Machine-learning estimates, not calculations

A Ge–Al defect pair (Ge(Hf)–Al(Zr)) in monoclinic HZO in Pc, No. 7 (chemically ordered alloy) was studied in ML-hybrid DFT (HSE06) (remark: shallow levels aren't counted), where its (1+/0) donor level above the valence band equals 0.81 eV.
Al migration by the interstitial mechanism in MoS2 in P63/mmc (bulk 2H, charge +3) was studied in ML-hybrid DFT (HSE06), where its migration barrier equals 1.2 eV.